Machine-learning estimates, not calculations

{"formula": "Sc5Ge3(10-10)/Cd(0001) interface", "xc": "estimated r2SCAN+rVV10", "interface separation energy [J m⁻²]": 2.04}
{"formula": "Ru(0001) deposited on NaCl(110)", "xc": "estimated r2SCAN+rVV10", "remark": "this method failed a lab check: a work of adhesion's change between two substrates", "work of interfacial separation per unit area [J m⁻²]": 0.66}
{"formula": "TaP(001)/BaMg2Sb2(0001) interface", "xc": "estimated r2SCAN+rVV10", "remark": "this method failed a lab check: work of separation", "interface separation energy [J m⁻²]": 2.17}
{"formula": "LaBO3(011)/Ca2SnO4(010) interface", "xc": "estimated r2SCAN+rVV10", "interface separation energy [J m⁻²]": 1.8}
{"formula": "VN(100)/Pt(110) interface", "xc": "estimated r2SCAN+rVV10", "interface separation energy [J m⁻²]": 2.71}
{"formula": "AlF3(11-20)/Te(10-10) interface", "xc": "estimated r2SCAN+rVV10", "interface separation energy [J m⁻²]": 0.22}
{"formula": "Ir(111) deposited on NiGe(011)", "xc": "estimated r2SCAN+rVV10", "remark": "this method has passed no lab check, and failed one on pairs that react", "work of interfacial separation per unit area [J m⁻²]": 3.11}
{"formula": "KErS2(0001)/CuInSe2(101) interface", "xc": "estimated r2SCAN+rVV10", "interface separation energy [J m⁻²]": 0.33}